Crystal; Symmetry; Method; Remark; Highest-frequency Γ mode without LO–TO splitting [cm-1]
PtSiS; Pbca; ML-HSE06+D3; without LO-TO splitting; 531
SrThAl5NO9; Pmm2; ML-r2SCAN; without LO-TO splitting; 943
tetragonal CoFe3Ge2Te2; I-42d, tetragonal; ML-HSEsol; without LO-TO splitting; 308
Mg2V3ZnAg3O12; I-4; ML-r2SCAN; without LO-TO splitting; 887
orthorhombic AsBi24S48Sb7; Pmc2_1, orthorhombic; ML-r2SCAN+rVV10; without LO-TO splitting; 352
orthorhombic Br12Ca3K4Rb2; Cmmm, orthorhombic; ML-r2SCAN+U; without LO-TO splitting; 220
orthorhombic sodium bismuth sulfide (NaBiS2); Fdd2, orthorhombic; ML-r2SCAN; without LO-TO splitting; 245
TiPu6HfO16; F-43m; ML-r2SCAN; without LO-TO splitting; 669